# Estimates from a network trained on simulations (not calculations)

ML-r2SCAN run on orthorhombic Pd3PtRh8W4 (space group No. 63) finished: reflection dip wavelength λ_dip = 532 nm
ML-r2SCAN+rVV10 run on La4SnSb2N2 (space group C2/m) finished: reflection dip wavelength λ_dip = 543 nm
ML-r2SCAN+rVV10 run on monoclinic In6PtS5 (space group No. 12) finished: reflection dip wavelength λ_dip = 538 nm
ML-r2SCAN run on Ni2CuHg5 (space group I4/mmm) finished: reflection dip wavelength λ_dip = 580 nm
ML-r2SCAN run on Pt2HgSnSe4 (space group I-42m) finished: reflection dip wavelength λ_dip = 545 nm
ML-r2SCAN run on hexagonal YIr2Ga3 (space group No. 191) finished: reflection dip wavelength λ_dip = 472 nm
ML-r2SCAN run on monoclinic W2Nb3Ir2 (space group No. 12) finished: reflection dip wavelength λ_dip = 462 nm
ML-r2SCAN run on Sc2ZnRu (space group Fm-3m) finished: reflection dip wavelength λ_dip = 531 nm